Machine-learning estimates, not calculations

compound & symmetry & system & theory & remark & result \\
\hline
ZrSiO4 (zirconium silicate) & I4_1/amd & C(i) migration, zircon-type, +2 charge state & surrogate r2SCAN & - & migration barrier 1.75 eV \\
ordered Hf0.5Zr0.5O2 & Pc & complex formed by a selenium dopant on an oxygen site and an yttrium dopant on a hafnium site, ordered alloy structure & surrogate HSE06 & shallow levels aren't counted & (-/+) transition level above the valence band 2.03 eV \\
4H-silicon carbide & - & complex formed by a bismuth dopant on a silicon site and the carbon self-interstitial & surrogate HSE06 & shallow levels aren't counted & (2+/3+) triple donor level above the valence band 0.29 eV \\
wurtzite GaN & P63mc & F on N's site next to Sn on Ga's site & ML-HSE06 & - & complex binding energy for neutral defects (> 0 is attractive) 1.11 eV \\
YOF (yttrium oxyfluoride) & R-3m & diffusion of yttrium-site sodium via yttrium vacancies, rhombohedral, -5 charge state & surrogate r2SCAN & - & migration barrier 2.64 eV \\
cubic yttrium oxide & Ia-3 & complex formed by a hafnium dopant on an yttrium site and nitrogen at an interstitial site & ML-predicted HSE06 & - & complex binding energy for neutral defects (> 0 is attractive) 3.22 eV \\
zircon-type hafnium silicate & - & complex formed by a beryllium dopant on a silicon site and cobalt at an interstitial site & ML-HSE06 & - & complex binding energy for Be(Si)× + Co(i)•• -> (Be(Si)-Co(i))•• (> 0 is attractive) 2.42 eV \\
cubic calcium fluoride & - & complex formed by an aluminum dopant on a calcium site and an oxygen dopant on a fluorine site & surrogate HSE06 & - & complex binding energy for Al(Ca)• + O(F)• -> (Al(Ca)-O(F))•• (> 0 is attractive) 0.2 eV \\